# Surrogate-model predictions for known or invented materials

[ML-r2SCAN+rVV10 with HSE06 band edges] ordered CdTe₀.₇₅S₀.₂₅ (Pmm2, #25), silver on the cadmium site (remark: further charges may be stable): (+1/0) charge transition level above the VBM = 0.01 eV
[ML-r2SCAN with HSE06 band edges] AuGeP (R3m, #160), antimony on the germanium site (remark: further charges may be stable): (+1/0) charge transition level above the VBM = 1.07 eV
[ML-DFT-HSE06] HoScH₄I₂ (Cc, #9), iodine monovacancy (remark: further charges may be stable; 4f levels left out): (+1/0) charge transition level above the VBM = 1.77 eV
[ML-DD-RSH-CAM] BeSiSbP (Cc, #9), phosphorus monovacancy (remark: further charges may be stable): (+1/0) charge transition level above the VBM = 0.59 eV
[ML-DFT-HSE06] AgNiVO₄ (Pnma, #62), terbium on the silver site (remark: further charges may be stable; 4f levels left out): (+1/0) charge transition level above the VBM = 2.65 eV
[ML-DFT-HSE06] HfTaN₃ (R3̄, #148), tantalum interstitial (remark: further charges may be stable): (+1/0) charge transition level above the VBM = 2.68 eV
[ML-DFT-r2SCAN] zirconium(IV) oxide (P2₁/c, #14), tantalum on the zirconium site (remark: further charges may be stable): (+1/0) charge transition level above the VBM = 4.35 eV
[ML-r2SCAN with HSE06 band edges] BaBi₂O₆ (P3̄1m, #162), tantalum on the bismuth site (remark: further charges may be stable): (+1/0) charge transition level above the VBM = 1.02 eV
[ML-DFT-HSE06] Sb₂Te₂S (R3̄m, #166), hydrogen interstitial defect (remark: further charges may be stable): (+1/0) charge transition level above the VBM = 0.42 eV
[ML-r2SCAN with HSE06 band edges] PoZrO₄ (P2₁, #4), oxygen monovacancy (remark: further charges may be stable): (+1/0) charge transition level above the VBM = 2.55 eV
[ML-r2SCAN+rVV10 with HSE06 band edges] ordered GaSb₀.₇₅As₀.₂₅ (P4̄3m, #215), oxygen on the arsenic site (remark: further charges may be stable): (+1/0) charge transition level above the VBM = 0.29 eV
[ML-r2SCAN with HSE06 band edges] Ba2ZnSi2O7 (C2/c), Fe on Zn's site (remark: further charges may be stable): (+1/0) charge transition level above the VBM = 3.25 eV
[ML-DFT-HSE06] ordered Hg₀.₁₂₅Zn₀.₈₇₅Se (F4̄3m, #216), selenium interstitial (remark: further charges may be stable): (+1/0) charge transition level above the VBM = 0.36 eV
[ML-DFT-HSE06] InGa3N4 (P3m1), Mg on In's site (remark: further charges may be stable): (+1/0) charge transition level above the VBM = 0.01 eV
[ML-r2SCAN with HSE06 band edges] SiO2 (C2221), interstitial H (remark: further charges may be stable): (+1/0) charge transition level above the VBM = 4.81 eV
[ML-DFT-HSE06] erbium trichloride (P6₃/m, #176), zirconium on the erbium site (remark: further charges may be stable; 4f levels left out): (+1/0) charge transition level above the VBM = 3.28 eV